Estimated by a model fitted to DFT

Compound & System & Method & Pair binding energy (P_O(+3) + Sn_Si(0) → P_O–Sn_Si(+3)) [eV] \\
\hline
α-quartz SiO2 & Sn substituting for Si with P substituting for O as its nearest neighbour & ML-estimated HSE06 & 2.89 \\